Estimates, from a fitted model

Correction: the ML-estimated band-gap energy of Re$_{3}$O$_{7}$F$_{7}$ is 3.14 eV.